Values estimated by a neural network for real and hypothetical materials (not first-principles results):

Compound, Symmetry, System, Method, Remark, Result
LiIn3GaP3TeSe, Imm2, -, ML-HSE06, -, predicted band gap 1.42 eV
rutile-type RuO2(100)/cubic AlP(110) interface, -, -, ML-r²SCAN+rVV10 with HSE06 band edges, this method failed a lab check, electron barrier 1.18 eV
Ca4LaGa3O10, P21/c, (100) surface, ML-r2SCAN, -, surface energy 1.11 J/m2
Y2MgSe4, Ama2, "neutral Se vacancy, Se-rich", ML-r2SCAN, -, defect formation energy 4.26 eV
Cs8In2Ge4BrCl8, P4/mmm, -, ML-r²SCAN+rVV10, -, predicted band gap 0.00 eV
RaMg2In6O12, P-6, -, ML-r2SCAN, -, hole mass 6.0 m_e
Tl2PdSe2, Pbam, -, ML-r2SCAN, -, mean linear thermal expansion at 300 K 22.0 ppm/K
Fr2TlNiOF5, I4mm, -, ML-HSE06, -, predicted band gap 2.62 eV
Mg2Al2Se5, P-3m1, "Hf substituting for Mg (Hf_{Mg}), at the allowed chemical potentials that minimize its formation energy", ML-r²SCAN+rVV10 with HSE06 band edges, further charges may be stable, formation energy with Fermi level in mid gap -0.37 eV
triclinic La2W2O9, -, "Cl substituting for O (Cl_{O}), at the allowed chemical potentials that minimize its formation energy", ML-r²SCAN with HSE06 band edges, further charges may be stable, formation energy with Fermi level in mid gap 0.41 eV
Mg4ScS5, I4/mmm, -, ML-r2SCAN, -, plasma frequency 2.46 eV
Cs4NiO3, P-1, -, ML-r²SCAN+U+rVV10, -, mean electron mass 3.9 m_e
Cd2PoSe, P-4m2, "O substituting for Se (O_{Se}), at the allowed chemical potentials that minimize its formation energy", ML-r²SCAN+rVV10 with HSE06 band edges, further charges may be stable, formation energy with Fermi level in mid gap 1.22 eV
interface between NiAl(110) and sinoite-structured Si2N2O(110), -, -, ML-r²SCAN+rVV10, this method failed a lab check, work of separation 1.73 J/m²
CoIrB, P21/m, -, "ML-r²SCAN, from the Fermi surface", -, mean plasma frequency 4.68 eV
Hf3MnSi4, Cmmm, -, ML-r2SCAN, -, predicted band gap 0.00 eV
Sc3HfAl4, Pmma, "neutral Hf vacancy, Hf-rich", ML-r2SCAN, -, defect formation energy 1.71 eV
cubic SrTiO3(100) covered by hexagonal YSi2(10-11), -, -, ML-r²SCAN+rVV10, this method failed a lab check, work of separation 1.33 J/m²
α-Bi2Ti4O11(100) covered by orthorhombic NiGe(001), -, -, ML-r²SCAN+rVV10, this method failed a lab check, work of separation 0.79 J/m²
Mo, P-3c1, (11-26) surface, ML-r2SCAN, -, work function 4.04 eV
Ir3Ti on amorphous HfO2 with 7 O/nm² between them, -, -, ML-r2SCAN, a learned potential made the glass; this method failed a lab check, effective work function 5.33 eV
SrAl2B28, P1, -, ML-HSE06, -, predicted band gap 1.28 eV
interface between TiN(001) and rock salt-structured KCl(001), -, -, ML-r²SCAN+rVV10 with HSE06 band edges, -, electron barrier 1.68 eV
Sc2SiSb, Cmcm, -, ML-r2SCAN, -, bulk modulus 81 GPa